Surrogate-model predictions for known or invented materials

Calculations on BiAlO3 (11-20) on top of SnO2 (100) with ML-r²SCAN+rVV10 (remark: this method failed a lab check) yield an ideal work of separation of 2.25 J/m2.